These calculated values have been blurred a little, so none is exact

{"formula": "zinc-blende SiGe", "sg": "F-43m", "case": "interstitial F and the Si vacancy on neighbouring sites, an ordered alloy", "xc": "approximate HSE06", "remark": "v_Si–F_i(+1) can rearrange into a lower defect; v_Si–F_i(0) can rearrange into a lower defect", "charge transition level (+1/0) below the conduction band minimum [eV]": 0.61}
{"formula": "diamond cubic Si", "sg": "Fd-3m", "case": "Ge on Si's site next to interstitial Co", "xc": "approximate HSE06", "remark": "at or just beyond a band edge in HSE06", "ε(+1/0) measured down from the conduction band edge [eV]": 0.28}
{"formula": "wurtzite BeO", "case": "Li on Be's site next to Li on Be's site", "xc": "approximate HSE06", "charge transition level (+1/0) below the conduction band minimum [eV]": 9.57}
{"formula": "wurtzite GaN", "case": "P on N's site next to interstitial Ga", "xc": "approximate HSE06", "energy of the +3/+1 transition below the conduction band bottom [eV]": 0.89}
{"formula": "monoclinic HfO2", "case": "tungsten replacing a hafnium atom paired with zirconium at a hafnium site", "xc": "approximate HSE06", "remark": "some electrons of W_Hf–Zr_Hf(-3) may be the host's own", "depth of the -1/-3 level below the CBM [eV]": 0.61}
{"formula": "fluorite CaF2", "case": "Y_Ca-H_i pair", "xc": "approximate HSE06", "remark": "Y_Ca–H_i(+2) is lower with its parts further apart", "CBM-referenced depth of ε(+2/0) [eV]": 3.99}
{"formula": "monoclinic ZrO2", "case": "one Ti atom in place of a host Zr atom immediately neighbouring a single Ga atom replacing Zr", "xc": "approximate HSE06", "distance of the -2/-3 level below the conduction band [eV]": -0.11}
{"formula": "4H-SiC", "case": "Sc on Si's site next to interstitial F", "xc": "approximate HSE06", "charge transition level (0/-2) below the conduction band minimum [eV]": 0.98}